Machine-learning estimates, not calculations

According to ML-predicted r2SCAN+rVV10, Fm-3m TiN(100) on P63/mmc K3As(0001) (remark: this method failed a lab check: work of separation) has a work of separation W_sep of 0.36 J/m^2.